formula, symmetry, case, functional, remark, acceptor ionization energy (0/-1) [eV]
Ag2CdSnSe3S, Cm, Ag vacancy, ML-r2SCAN with HSE06 band edges, further charges may be stable, 0.04
As4BeSi2Zn, I-4, C atom occupying an As lattice site, ML-r2SCAN with HSE06 band edges, further charges may be stable, 0.04